# Values estimated by a neural network for known or invented materials (not first-principles results)

NdSF(001) (P4/nmm) on top of RbSmS2(10-11) (R-3m), fit 2 was studied in ML-r2SCAN+rVV10 with HSE06 band edges (remark: 4f levels left out), where its VBO (NdSF − RbSmS2) equals -0.30 eV.